Estimates, from a fitted model

Table. ML-estimated band gap energy [eV].
EuSeO3 2.58
sodium potassium fluoride (Na$_{0.9}$K$_{0.1}$F) 10.74
strontium zinc magnesium antimonide (SrZn$_{0.2}$Mg$_{1.8}$Sb$_2$) 1.13
Eu$_3$Zr$_2$Ga$_2$Ag$_{10}$P$_{10}$ 0.62
Sb$_2$SnPbSe$_6$ 0.86
Ni0.7Cu0.3PS3 1.46
copper tin iridium oxide (CuSnIrO$_4$) 1.51
cesium mercury sulfide (Cs$_2$HgS$_2$) 3.31
rubidium europium chloride (RbEuCl$_3$) 3.05
BiI$_{0.07}$Br$_{0.93}$ 0.31
Br2 Si2 W1 1.05
Al$_{0.57}$B$_{0.43}$N 5.93
Cs$_3$Te$_{0.3}$AsSe$_{2.7}$ 2.05
BN$_{0.98}$S$_{0.02}$ 5.77
InCuS1.1Se0.9 1.22
ZnSiH$_2$S$_4$ 4.22
Li$_{0.45}$Zn$_{0.55}$Ge$_{1.5}$Ga$_{0.5}$N$_3$ 3.33
cobalt bismuth sulfide (CoBiS$_3$) 0.67
NaAl(GeTe$_3$)$_2$ 1.02
Zn$_4$OBr$_6$ 4.55
BaAl$_2$Se$_{3.9}$S$_{0.1}$ 4.03
cesium bismuth sulfide (CsBiS$_6$) 1.70
Rb$_2$PdBr$_3$F$_3$ 1.68
Cs$_3$Sb$_{1.5}$In$_{0.5}$Br$_9$ 2.45